Q: What does ML-r²SCAN+U give for Cl3 Cu18 La3 O26 Sc6 in P4mm?
A: The plasma frequency ω_p is 1.2 eV.

Q: What does ML-DFT-r2SCAN give for BaCu2Sn in R-3m?
A: The plasma frequency ω_p is 4.3 eV.

Q: What does ML-DFT-r2SCAN give for MgMn6Nb2RhW2 in P-6m2?
A: The plasma frequency ω_p is 1.7 eV.

Q: What does ML-DFT-r2SCAN give for Ge6 V6 Y1 in Cm?
A: The plasma frequency ω_p is 1.7 eV.

Q: What does ML-DFT-r2SCAN give for Ca1 Ga2 Mg1 Pd4 in R-3m?
A: The plasma frequency ω_p is 6.1 eV.

Task: estimate the ML-DFT-r2SCAN result for Pt1 Tb2 Zn1 in P21/m.
Answer: plasma frequency ω_p 3.5 eV

Task: estimate the ML-DFT-r2SCAN result for Ag3 Pd2 Rh1 Sb1 Ta1 in I-4m2.
Answer: plasma frequency ω_p 2.9 eV

Q: What does ML-DFT-r2SCAN give for Hf1 Mg1 in P-6m2?
A: The plasma frequency ω_p is 3.5 eV.

Q: What does ML-DFT-r2SCAN give for Cr1 Ti1 W4 in P4/mmm?
A: The plasma frequency ω_p is 5.7 eV.

Q: What does ML-DFT-r2SCAN give for Ir1 Rh1 Sn1 Ti1 in P-6?
A: The plasma frequency ω_p is 2.1 eV.

Q: What does ML-DFT-r2SCAN give for Al5 In6 Mn1 Pd6 Y4 in P4/nmm?
A: The plasma frequency ω_p is 3.5 eV.

Q: What does ML-DFT-r2SCAN give for hafnium diantimonide in I4/mcm?
A: The plasma frequency ω_p is 1.7 eV.